Estimated by a model fitted to DFT

compound; theory; remark; separation work [J/m2]
film of Ce(111) on IrSi(011) (MnP type); ML-predicted r2SCAN+rVV10; this method has passed no lab check, and failed one on pairs that react; 3.7